Estimates, from a fitted model

For each compound: ML-estimated relative permittivity; ML-estimated coefficient of thermal conductivity [W/(m K)]; ML-estimated formation enthalpy [eV per atom]; ML-estimated volume per atom [Å³/atom]; ML-estimated Debye temperature θ_D [K]
Ba2PrPO6 = 19.3 1.80 -3.33 14.98 388
ZnMo₂O₅ = 12.6 4.67 -1.96 11.15 475
Na₂PbI₂Cl₂ = 15.7 0.420 -1.35 32.3 150
ZnZrTa2O8 = 25.7 2.28 -3.06 11.50 433
Cs(OsS₃)₂ = 11.7 3.95 -0.58 22.4 193
RbErP₄O₁₂ = 6.2 1.84 -2.78 13.94 398
CaLi₃NbO₁₁W₂ = 23.0 1.69 -2.63 11.11 452
Ba₁.₉₂Cr₀.₀₄Gd₀.₀₄Mg₀.₉Mn₀.₁Ge₂O₇ = 9.0 1.99 -2.68 16.15 365
Ba₅La₈O₂₁Zn₄ = 27.6 1.79 -3.16 15.64 361
MgZr₂O₅ = 13.7 6.1 -3.62 12.48 575
Eu0.25Pb0.75F2 = 17.3 1.00 -2.89 16.53 232
LaTiSbO6 = 21.9 3.67 -2.87 13.40 437
SbO₂F = 12.1 11.1 -1.76 12.45 399
TePbS2O8 = 23.0 1.14 -1.38 13.97 254
Ca2O3 = 10.0 6.2 -2.68 13.24 560
Sr₀.₆₉Ba₀.₃₁O = 21.1 2.76 -2.99 18.24 365
Si3Zn4O10 = 7.6 4.74 -2.55 11.81 478
V₂Te₃O₁₄ = 14.6 5.7 -1.48 12.69 418
Sr10Ti6Zn3PtO27 = 41.4 2.32 -3.03 12.41 432
Rb2PdBr4 = 4.96 0.95 -1.41 37.0 131
BaNbSe2N = 32.2 1.18 -1.44 22.9 229
CrIrTa₂O₈ = 17.5 5.6 -2.44 11.02 461
NaBaTaO₄ = 19.7 1.57 -3.02 15.13 337
In2Se5Sr2 = 12.5 0.81 -1.38 28.8 194
Sc₂Si₂Se₇ = 11.4 2.23 -1.15 24.7 232
SmLuO4 = 15.9 2.63 -3.33 12.95 397
Cd₃Ge₃MoP₈ = 17.1 3.11 -0.17 20.6 303
CaSnGeO₅ = 14.6 4.29 -2.41 12.71 459
Rb₂MnSeO₆ = 7.7 1.51 -1.61 16.11 266
Sr₂InNbMo₀.₀₁₂Ti₀.₀₀₈O₆.₀₆ = 26.6 2.91 -2.93 13.32 457
Fe0.99Sr0.01V2O6 = 15.8 3.84 -2.21 12.58 418
Be₀.₂₈Mg₀.₇₂O (Fm3̄m, no. 225) = 9.8 21.7 -3.11 8.71 943